# ML estimates

## Au solute in Ir at 450 K
ML-r2SCAN results
free energy of segregation to grain boundaries: -0.7 eV

## InFe2GeAsPd2 in I4/m
ML-r2SCAN results
shear modulus: 32 GPa

## β-Al1.25In0.5Ga0.25O3/β-Al0.25In0.25Ga1.5O3 on β-Al0.25Ga1.75O3(−201)
an ML model of a dielectric-dependent hybrid + SOC results
remark: this method failed a lab check
hole barrier from the first layer into the second: 0.0 eV

## MoTe2 monolayer/Ag(100) interface
ML-r2SCAN+rVV10 results
unrelaxed work of separation: 0.8 J/m²

## Sn3Co7Sc2 in Cmmm
ML-r2SCAN results
shear modulus: 58 GPa

## KLaPd2 in Pmmn
ML-r2SCAN results
shear modulus: 10 GPa

## α-In2Se3 monolayer (octahedral In down)/ZrTe2 interface
ML-r2SCAN+rVV10 with HSE06 band edges results
remark: this method failed a lab check
electron barrier: -0.1 eV

## Cr(110)/Ca2AsI(10-14) stack
ML-r2SCAN+rVV10 results
remark: this method failed a lab check
work of separation: 1.4 J/m²